A machine-learned model estimated all of the following values to approximate the stated functional; they are not calculations or measurements. Some random noise has been added.

In this work, the interfacial work of separation (both surfaces relaxed, impurity retained by the one that binds it more strongly) for Co(0001) deposited over an amount of Al equivalent to 0.18 ML on In2O3(11-20) (corundum type) (remark: this method failed a lab check: a work of adhesion's change between two substrates) at the ML-r2SCAN+rVV10 level is about 1.9 J m-2.
The short answer is that the ML-r2SCAN+rVV10 work of adhesion (energy per area to part the interface into relaxed surfaces, leaving the impurity where the energy is lower) for a layer of Cu(001) on a substrate of TiSi-terminated Mn5Si3-type Ti5Si3(10-11) with 1.2e15 atoms/cm² of B sandwiched between them (remark: this method has passed no lab check, and failed one on pairs that react) is 3.0 J m-2.
Method: ML-r2SCAN+rVV10; property: relaxed separation work; structure: the Ag(111)/spinel-type MgAl2O4(001) junction incorporating H at a dose of 7.7e14 cm^-2 (remark: this method failed a lab check: a work of adhesion's change between two substrates); value: 0.6 J m-2.
Checked the ML-DFT (r2SCAN) work of separation after relaxation for a layer of Tl(0001) on a substrate of O-terminated delafossite-type PtCoO2(0001) with 9.0e14 Zr atoms per square centimetre sandwiched between them (remark: not checked against measurements) and got about 0.1 J m-2.
At the ML-r2SCAN+rVV10 level, the interfacial work of separation for Au(111) on rock salt-type TiN(110) with 0.45 ML of Cr between them (remark: this method has passed no lab check, and failed one on pairs that react) is 3.4 J m-2.
Here the relaxed adhesion energy (work per area to split the interface, minimized over which surface keeps the impurity) for the Nb(110)/rock salt-type NaCl(110) stack with 6.1e14 atoms/cm² of F between the layers (remark: this method failed a lab check: a work of adhesion's change between two substrates) is given by ML-r2SCAN+rVV10 as 0.77 J m-2.
For a system consisting of Bi(0001) on Ti-terminated aluminium diboride-type TiB2(0001) with a sheet density of 7.9e14 Cl atoms per cm² where the two meet (remark: not checked against measurements), the ML-DFT (r2SCAN) impurity-modified work of separation is about 0.1 J m-2.
For the separation energy per unit area (after relaxation, impurity kept on the side that minimizes the energy) of Ir(111) on rhombohedral MoB2-type MoB2(01-12) with 5.8 atoms/nm² of N trapped beneath the film (remark: not checked against measurements), ML-DFT (r2SCAN) yields about 2.1 J m-2.
Using ML-DFT (r2SCAN), we find that the relaxed work of separation (cost per unit area of detaching the film, with the impurity on the more favourable face) for the W(110)/rock salt-type NaF(001) interface after the addition of C at a dose of 6.0e14 cm^-2 (remark: not checked against measurements) is about 0.14 J m-2.
With the ML-DFT (r2SCAN) functional, the relaxed film-substrate work of separation for Fe(110) in contact with MnP-type NiGe(011) across an interface containing 8.4 atoms of S per square nanometre (remark: not checked against measurements) works out to 1.0 J m-2.
Here the work of separation (relaxed separated slabs minus the joined interface, per unit area, with the impurity on its preferred side) for the Pd(001)/rutile-type SnO2(101) stack with 7.4e14 C atoms per square centimetre between the layers (remark: this method failed a lab check: a work of adhesion's change between two substrates) is given by ML-r2SCAN+rVV10 as 1.0 J m-2.
Modelling the Rh(001)/HfO2(101) (tetragonal zirconia type) interface after the addition of 11.9 atoms of Cl per square nanometre (remark: not checked against measurements) with ML-DFT (r2SCAN), one finds that the work of separation (relaxed separated slabs minus the joined interface, per unit area, with the impurity on its preferred side) is 0.29 J m-2.
For the TiAl(101)/olivine-type BeAl2O4(101) stack with 6.2 C atoms per square nanometre between the layers (remark: this method failed a lab check: a work of adhesion's change between two substrates), the work of separation after relaxation at the ML-r2SCAN+rVV10 level of theory is 2.0 J m-2.
For TiN(001) on ilmenite-type ZnTiO3(10-14) with C at a dose of 6.2e14 cm^-2 trapped beneath the film (remark: not checked against measurements), we find the ML-DFT (r2SCAN) work of adhesion (energy per area to part the interface into relaxed surfaces, leaving the impurity where the energy is lower) to be 1.09 J m-2.
The entry for Cu(111) bonded to Ga2O3(010) (β-gallia type) with an amount of C equivalent to 0.60 ML in between (remark: this method failed a lab check: a work of adhesion's change between two substrates) records the ML-r2SCAN+rVV10 relaxed separation work as 0.98 J m-2.
If ML-r2SCAN+rVV10 is used for the interface between Ag(111) and Ta-terminated aluminium diboride-type TaB2(0001) containing H impurities at 6.9e14 cm⁻² (remark: this method has passed no lab check, and failed one on pairs that react), the resulting separation energy per unit area (after relaxation, impurity kept on the side that minimizes the energy) is about 2.6 J m-2.
